Estimates for ideal, clean interfaces

Crystal & Functional & Remark & Result \\
\hline
Pa-3 PdSb2(110) on Pm-3m CoGa(110) & ML-estimated r2SCAN+rVV10 & - & work of separation (WoS) 1.95 J m⁻² \\
Zr-terminated CaZrO$_3$(010) (orthorhombic perovskite structure) with a CuAu(101) overlayer & ML-estimated r2SCAN+rVV10 & this method failed a lab check: a work of adhesion's change between two substrates & interfacial cleavage energy 1.18 J m⁻² \\
Cmc21 HfGeTe4(010) on R-3m NaInSe2(01-12) & ML-estimated r2SCAN+rVV10 & - & work of separation (WoS) 0.18 J m⁻² \\
CuAu(101) [P4/mmm] covered by V(100) [Im$\bar{3}$m] & ML-estimated r2SCAN+rVV10 & - & work of separation (WoS) 3.32 J m⁻² \\
B-terminated Mo$_2$B(001) (CuAl2 structure) with a Rh(111) overlayer & ML-estimated r2SCAN+rVV10 & this method has passed no lab check, and failed one on pairs that react & interfacial cleavage energy 5 J m⁻² \\
BaSiO$_3$(001) [P2$_1$2$_1$2$_1$] covered by In(110) [I4/mmm] & ML-estimated r2SCAN+rVV10 & this method failed a lab check: work of separation & work of separation (WoS) 0.54 J m⁻² \\
P6222 TaGe2(0001) on R-3 MgTiO3(0001) & ML-estimated r2SCAN+rVV10 & this method failed a lab check: work of separation & work of separation (WoS) 1.3 J m⁻² \\
Ti$_2$O(01$\bar{1}$1) [P$\bar{3}$m1] covered by MoN(10$\bar{1}$0) [P6$_3$mc] & ML-estimated r2SCAN+rVV10 & - & work of separation (WoS) 4.2 J m⁻² \\
B(01$\bar{1}$2) [R$\bar{3}$m] covered by W$_2$C(010) [Pbcn] & ML-estimated r2SCAN+rVV10 & this method failed a lab check: work of separation & work of separation (WoS) 4.73 J m⁻² \\
Ta$_2$Ni(110) [I4/mcm] covered by V$_3$B$_4$(112) [Immm] & ML-estimated r2SCAN+rVV10 & - & work of separation (WoS) 5.24 J m⁻² \\
CoGe(001) [C2/m] covered by YZn(110) [Pm$\bar{3}$m] & ML-estimated r2SCAN+rVV10 & - & work of separation (WoS) 3.47 J m⁻² \\
RbLuO$_2$(0001) [R$\bar{3}$m] covered by Sn(101) [I4$_1$/amd] & ML-estimated r2SCAN+rVV10 & this method failed a lab check: work of separation & work of separation (WoS) 0.36 J m⁻² \\
Pd$_3$Te$_2$(110) [Cmcm] covered by VNi$_3$(112) [I4/mmm] & ML-estimated r2SCAN+rVV10 & - & work of separation (WoS) 3.03 J m⁻² \\
KHgF$_3$(110) [Pm$\bar{3}$m] covered by FeSi(100) [P2$_1$3] & ML-estimated r2SCAN+rVV10 & - & work of separation (WoS) 2.17 J m⁻² \\
Fm-3m KF(100) on Cmcm La3TaO7(100) & ML-estimated r2SCAN+rVV10 & - & work of separation (WoS) 0.58 J m⁻² \\
NaO(10$\bar{1}$0) [P$\bar{6}$2m] covered by TiB(001) [Pnma] & ML-estimated r2SCAN+rVV10 & this method failed a lab check: work of separation & work of separation (WoS) 4.85 J m⁻² \\
LaH$_2$(111) [Fm$\bar{3}$m] covered by Ni$_3$Sn$_4$(100) [C2/m] & ML-estimated r2SCAN+rVV10 & - & work of separation (WoS) 2.2 J m⁻² \\
MoSe$_2$(0001) [P6$_3$/mmc] covered by GaSb(111)B [F$\bar{4}$3m] & ML-estimated r2SCAN+rVV10 & - & work of separation (WoS) 0.25 J m⁻² \\
Pm-3m LiTl(100) on R-3m RbLaO2(0001) & ML-estimated r2SCAN+rVV10 & this method failed a lab check: work of separation & work of separation (WoS) 0.35 J m⁻² \\
TlCl(110) [Pm$\bar{3}$m] covered by Cu$_6$Sn$_5$(001) [C2/c] & ML-estimated r2SCAN+rVV10 & this method failed a lab check: work of separation & work of separation (WoS) 0.75 J m⁻² \\
NbAu$_2$(10$\bar{1}$1) [P6/mmm] covered by Ru$_2$B$_3$(10$\bar{1}$1) [P6$_3$/mmc] & ML-estimated r2SCAN+rVV10 & - & work of separation (WoS) 3.72 J m⁻² \\
ThRh$_3$(110) [Pm$\bar{3}$m] covered by Ru$_5$Si$_3$(110) [Pbam] & ML-estimated r2SCAN+rVV10 & - & work of separation (WoS) 4.93 J m⁻² \\
HgCdTe$_2$(100) [P$\bar{4}$m2] [zincblende (110)] covered by Li$_2$ZrF$_6$(10$\bar{1}$0) [P$\bar{3}$1m] & ML-estimated r2SCAN+rVV10 & - & work of separation (WoS) 0.21 J m⁻² \\
BaAu$_2$O$_4$(101) [I4$_1$/a] covered by NbN(100) [Fm$\bar{3}$m] & ML-estimated r2SCAN+rVV10 & this method failed a lab check: work of separation & work of separation (WoS) 1.3 J m⁻² \\